Q: What does ML-DFT (r2SCAN) give for monoclinic Hf$_3$Fe$_2$In (C2/m)?
A: The bare plasma frequency ω$_{pl}$ is 2.27 eV.

Task: estimate the ML-hybrid DFT (HSE06) result for monoclinic CsSi$_6$S$_5$ (C2/m).
Answer: formation enthalpy -0.54 eV/atom

Task: estimate the ML-r2SCAN+rVV10 result for bilayer TaRuTe4 (remark: this method failed a lab check).
Answer: separation work 0.365 J/m^2

Task: estimate the ML-DFT (r2SCAN) result for monoclinic Ce$_2$WN$_4$ (P2$_1$).
Answer: formation enthalpy -1.37 eV/atom

Q: What does ML-r2SCAN with HSE06 band edges give for Zr3Cu4Si2 on AlN(000-1) (remark: this method failed a lab check)?
A: The electron Schottky barrier is 1.88 eV.

Q: What does an ML model of a dielectric-dependent hybrid with spin–orbit coupling give for the SrTiO$_3$/PbHf$_{0.75}$Ti$_{0.25}$O$_3$ heterojunction, pseudomorphic on KNbO$_3$(001) (remark: this method failed a lab check)?
A: The valence band lineup (SrTiO$_3$ measured from PbHf$_{0.75}$Ti$_{0.25}$O$_3$) is -0.65 eV.

Task: estimate the ML-r2SCAN+rVV10 result for RbHoS$_2$(10-11) on top of SrWO$_4$(001) (remark: this method failed a lab check).
Answer: interface separation energy 0.50 J/m^2

Q: What does ML-r2SCAN+D3 give for Ge$_{12}$Se$_{88}$ glass (remark: a learned potential made the glass)?
A: The energy of formation per atom is -0.01 eV/atom.